Estimates for ideal, clean interfaces

According to surrogate r2SCAN+rVV10, the Rh(111)/B-terminated rhombohedral MoB2-type MoB2(0001) interface (remark: this method has passed no lab check, and failed one on pairs that react) has a work of separation of 4.8 J/m².

According to surrogate r2SCAN+rVV10, a TiSe2(0001)/Ni(100) junction has a work of separation of 1.79 J/m².

At the surrogate r2SCAN+rVV10 level, a PrCd(100)/La2TiO5(100) junction (remark: this method failed a lab check: work of separation) shows a work of separation of 1.84 J/m².

At the surrogate r2SCAN+rVV10 level, an IrGe(011)/Nb2O5(100) junction (remark: this method failed a lab check: work of separation) shows a work of separation of 0.8 J/m².

At the surrogate r2SCAN+rVV10 level, a TiB2(10-11)/SrAg5(10-10) junction shows a work of separation of 1.97 J/m².

According to surrogate r2SCAN+rVV10, a Nb3S4(11-20)/CoGa(110) junction has a work of separation of 1.2 J/m².

According to surrogate r2SCAN+rVV10, a TiTe2(0001)/As2S3(010) junction (remark: this method failed a lab check: work of separation) has a work of separation of 0.23 J/m².

At the surrogate r2SCAN+rVV10 level, a LaRh2(110)/ThTe(110) junction shows a work of separation of 3.2 J/m².

According to surrogate r2SCAN+rVV10, an Ir2Si(001)/ZrW2(110) junction has a work of separation of 5.72 J/m².

According to surrogate r2SCAN+rVV10, Cmcm YSi(111) on Cmcm TaB(111) has a work of separation of 3.37 J/m².

According to surrogate r2SCAN+rVV10, the Ba(110)/Mg-terminated cubic perovskite-type KMgF3(001) interface (remark: this method failed a lab check: a work of adhesion's change between two substrates) has a work of separation of 0.53 J/m².

According to surrogate r2SCAN+rVV10, the Pd(111)/Si-terminated FeSi-type CoSi(111) interface (remark: this method has passed no lab check, and failed one on pairs that react) has a work of separation of 3.98 J/m².

At the surrogate r2SCAN+rVV10 level, a CaTi2O4(001)/Pd5B2(201) junction shows a work of separation of 2.26 J/m².

At the surrogate r2SCAN+rVV10 level, the Al(001)/HfO2(110) (polar orthorhombic hafnia type) interface (remark: this method failed a lab check: a work of adhesion's change between two substrates) shows a work of separation of 1.58 J/m².

At the surrogate r2SCAN+rVV10 level, the Ni(001)/Si-terminated W5Si3-type W5Si3(110) interface (remark: this method has passed no lab check, and failed one on pairs that react) shows a work of separation of 4.51 J/m².

At the surrogate r2SCAN+rVV10 level, a KH(100)/Sm2O2Te(101) junction shows a work of separation of 0.55 J/m².

According to surrogate r2SCAN+rVV10, a hexagonal NbN(10-11)/AlB2-type YSi2(11-20) junction has a work of separation of 2.82 J/m².

At the surrogate r2SCAN+rVV10 level, Cmcm ZrSi2(010) on Cmcm ZrSi(001) shows a work of separation of 3 J/m².

According to surrogate r2SCAN+rVV10, a LaPt2(100)/CdO(100) junction (remark: this method failed a lab check: work of separation) has a work of separation of 1.93 J/m².

At the surrogate r2SCAN+rVV10 level, P63/mmc Hf(10-10) on P-3m1 PtSe2(0001) shows a work of separation of 2.32 J/m².

According to surrogate r2SCAN+rVV10, P63/mmc Ru(0001) on I-42d CuBSe2(101) (remark: this method failed a lab check: work of separation) has a work of separation of 2.32 J/m².

According to surrogate r2SCAN+rVV10, a bcc W(110)/MnPS3(001) junction (remark: this method failed a lab check: work of separation) has a work of separation of 1.94 J/m².

According to surrogate r2SCAN+rVV10, a La2BiO2(101)/Sb2Te(0001) junction has a work of separation of 0.83 J/m².

At the surrogate r2SCAN+rVV10 level, a PrCd(100)/Ni3Se2(10-11) junction shows a work of separation of 2.59 J/m².

According to surrogate r2SCAN+rVV10, R-3 Y6WO12(11-20) on Pnma BaBr2(001) has a work of separation of 0.77 J/m².

At the surrogate r2SCAN+rVV10 level, a NaScO2(10-14)/Te2SO7(010) junction shows a work of separation of 0.26 J/m².

According to surrogate r2SCAN+rVV10, a PdHg(111)/AgInSe2(110) junction (remark: this method failed a lab check: work of separation) has a work of separation of 1.13 J/m².

According to surrogate r2SCAN+rVV10, Fd-3m LiGa(110) on Pm-3m VIr3(110) has a work of separation of 3.82 J/m².

At the surrogate r2SCAN+rVV10 level, an Ir(100)/tetragonal YSi2(103) junction shows a work of separation of 5.42 J/m².

According to surrogate r2SCAN+rVV10, Pm-3m TbMg(111) on P63/mmc Er(10-10) has a work of separation of 2.05 J/m².

At the surrogate r2SCAN+rVV10 level, the K(110)/In2O3(01−12) (corundum type) interface (remark: this method failed a lab check: a work of adhesion's change between two substrates) shows a work of separation of 0.96 J/m².

According to surrogate r2SCAN+rVV10, a Mn3Ga(001)/LiZn(100) junction has a work of separation of 2.21 J/m².